Formula	Space group	Theory	Ideal PCE at 0.5 μm absorber thickness (direct transitions only) [%]
monoclinic Na<sub>2</sub>UB<sub>2</sub>O<sub>7</sub>	C2/c, #15	ML-r2SCAN shifted to the HSE06 gap	0
monoclinic K<sub>2</sub>Cu<sub>3</sub>ZnF<sub>14</sub>	C2/c, #15	ML-r2SCAN shifted to the HSE06 gap	22